These calculated values have been blurred a little, so none is exact

compound	space group	case	functional	remark	result
anatase O$_2$Ti	#141	V$_\text{Ti}$-mediated Ge$_\text{Ti}$ diffusion, net charge -4	approximate DFT-HSE06	The r2SCAN search in 96 sites also met a path whose top is at only about 2.0 eV	migration barrier (within the (1 0 -1) plane) 2.56 eV
zinc-blende GaAs	F-43m	Sn on Ga's site next to a vacancy of Ga	approximate DFT-HSE06	Sn_Ga–v_Ga can rearrange into a lower defect; v_Ga can rearrange into a lower defect	binding energy (positive if they attract) (Sn_Ga(+1) + v_Ga(-1) → Sn_Ga–v_Ga(0)) 0.06 eV
WC-type NTa	#187	V$_\text{N}$-mediated F$_\text{N}$ diffusion	approximate DFT-r2SCAN	-	migration barrier (within the (0 0 1) plane) 3.27 eV
sapphire (Al$_2$O$_3$)	-	(Si$_\text{Al}$ + C$_\text{O}$) complex	approximate DFT-HSE06	C_O–Si_Al(+5) has rearranged away from the named sites; C_O–Si_Al(+5) may not be converged; the host may rearrange around C_O–Si_Al(+5); C_O(+4) may not be converged	binding energy (positive if they attract) (C_O(+4) + Si_Al(+1) → C_O–Si_Al(+5)) -1.11 eV
baddeleyite-type HfO$_2$	-	(Sn$_\text{Hf}$ + In$_\text{Hf}$) complex	approximate DFT-HSE06	the host may rearrange around In_Hf–Sn_Hf(+1)	transition level above valence band (+1/0) 0.53 eV
zircon-type O$_4$SiZr	-	(Al$_\text{Si}$ + Al$_\text{Si}$) complex	approximate DFT-HSE06	-	binding energy (positive if they attract) (between neutral defects) 0.42 eV
AlN	-	(Ga$_\text{Al}$ + C$_\text{N}$) complex	approximate DFT-HSE06	-	transition level above valence band (+1/0) 0.91 eV
diamond cubic Si	Fd-3m	Zn on Si's site next to Zn on Si's site	approximate DFT-HSE06	-	binding energy (positive if they attract) (Zn_Si(-1) + Zn_Si(-1) → Zn_Si–Zn_Si(-2)) 1.75 eV